Estimates for ideal, clean interfaces

## hexagonal Pt$_2$B (0001) on top of hexagonal Mo$_2$GaC (0001)
surrogate r2SCAN+rVV10 results
work of separation: 5.5 J/m^2

## tetragonal TaAs (103) on top of cubic PbTiO$_3$ (110)
surrogate r2SCAN+rVV10 results
remark: this method failed a lab check: work of separation
work of separation: 0.98 J/m^2

## Ir (111)/SnO2-ended BaSnO$_3$ (001) (cubic perovskite structure)
surrogate r2SCAN+rVV10 results
remark: this method failed a lab check: a work of adhesion's change between two substrates
work of separation: 2.11 J/m^2

## L12 CuAu$_3$ (110) on top of α-Ta (100)
surrogate r2SCAN+rVV10 results
work of separation: 4.53 J/m^2

## Fd-3m ScNi2(100) on P4/mmm NbIr(101)
surrogate r2SCAN+rVV10 results
work of separation: 4.21 J/m^2

## α-MoB (001) on top of hexagonal BaAg$_5$ (10-10)
surrogate r2SCAN+rVV10 results
work of separation: 1.97 J/m^2

## tetragonal Hf$_3$Ge (100) on top of TiO$_2$ (112) (I4$_1$/amd)
surrogate r2SCAN+rVV10 results
remark: this method failed a lab check: work of separation
work of separation: 2.39 J/m^2

## cubic BaZrO$_3$ (100) on top of ferroelectric orthorhombic ZrO$_2$ (100)
surrogate r2SCAN+rVV10 results
work of separation: 1.61 J/m^2

## F-43m ZnTe(100) on R-3m LaCuO2(11-20)
surrogate r2SCAN+rVV10 results
work of separation: 0.92 J/m^2

## orthorhombic Ti$_3$B$_4$ (001) on top of orthorhombic In$_4$Te$_3$ (010)
surrogate r2SCAN+rVV10 results
remark: this method failed a lab check: work of separation
work of separation: 1.07 J/m^2

## P-6m2 WN(10-10) on P63/mmc Ti2AlC(0001)
surrogate r2SCAN+rVV10 results
work of separation: 4.6 J/m^2

## fcc Pt (100) on top of orthorhombic LaRh (010)
surrogate r2SCAN+rVV10 results
work of separation: 3.79 J/m^2